Neither calculated nor measured, every value below is a machine-learned model's estimate of what the named method would find. Some random noise has been added.

Within the estimated r2SCAN+rVV10 approximation, the relaxed work of adhesion for a film of Mo(110) on Mo-ended SrMoO3(001) (cubic perovskite structure) with 3.2 atoms of C per square nanometre at the interface (remark: this method has passed no lab check, and failed one on pairs that react) takes the value 2.3 J/m².
Result for a single P atom replacing Si at the RhSn/Si(111) interface (remark: an idealized interface), estimated r2SCAN level, segregation energy (energy change on moving the dopant from inside the semiconductor to its most stable interface site): about -0.84 eV.
System: the VSi2/SiGe(001) interface with one F atom in an interstitial position (remark: an idealized interface); functional: estimated r2SCAN; dopant segregation energy: -1.1 eV.
Within estimated HSE06, the binding energy (cost of moving the two defects far apart, all species neutral) for the Se monovacancy with a single Ti adatom as its nearest neighbour in monolayer WSe2 comes to 3.37 eV.
For the vanadium interstitial bound to a vacancy decorated with four As on adjacent substitutional sites in silicon, the capture energy (drop in energy on adding one neutral interstitial to the neutral cluster) at the estimated HSE06 level of theory is 1.6 eV.
The estimated HSE06 value of the incremental interstitial binding energy for the defect in Si (Fd-3m) made by adding one Cl atom in an interstitial position to a vacancy with four S on neighbouring lattice sites (remark: all defects neutral) is 2.0 eV.
The estimated r2SCAN data give the interfacial segregation energy for B substituting for Si at the buried interface of ScB2 (relaxed from COD 1510831)-covered Si(001) (remark: an idealized interface) as -0.5 eV.
Density functional theory with estimated r2SCAN+rVV10 puts the relaxed work of separation (impurity left on the energetically preferred surface) for the interface between Bi(0001) and orthorhombic perovskite-type LaScO3(010) containing 7.6e14 atoms/cm² of Cl (remark: this method failed a lab check: a work of adhesion's change between two substrates) at 1.6 J/m².
